ML-DFT (r2SCAN) gives cubic TaO [Pm-3m] (remark: without LO-TO splitting) a highest zone-center phonon frequency of 507 cm-1.

ML-r2SCAN+rVV10 gives triclinic Ba5Y2GaBi4As [P-1] (remark: without LO-TO splitting) a highest zone-center phonon frequency of 212 cm-1.

ML-r2SCAN+U gives triclinic Li4Mn3Fe3Sb2O16 [P1] (remark: without LO-TO splitting) a highest zone-center phonon frequency of 721 cm-1.

ML-DFT (r2SCAN) gives monoclinic SrTi(AsO4)2 [C2/m] (remark: without LO-TO splitting) a highest zone-center phonon frequency of 961 cm-1.